At the ML-r²SCAN level, Os<sub>3</sub>Ir/a-ZrO<sub>2</sub> (remark: a learned potential made the glass; this method failed a lab check) shows a WF_eff of 4.55 eV.
According to ML-r²SCAN, crystalline Nb<sub>3</sub>HfN<sub>4</sub>/a-ZrO<sub>2</sub>, with 4.5 O/nm² at the interface (remark: a learned potential made the glass; this method failed a lab check) has a WF_eff of 4.56 eV.
At the ML-r²SCAN level, Rh/a-Al<sub>2</sub>O<sub>3</sub>, with 2 O/nm² at the interface (remark: a learned potential made the glass; this method failed a lab check) shows a WF_eff of 5.27 eV.
At the ML-r²SCAN level, PdCd/a-ZrO<sub>2</sub> (remark: a learned potential made the glass; this method failed a lab check) shows a WF_eff of 4.11 eV.